formula; space group; case; theory; E_vac − E_F [eV]
tetragonal Ca₂Al; No. 122; (110)-oriented surface; ML-r2SCAN; 2.90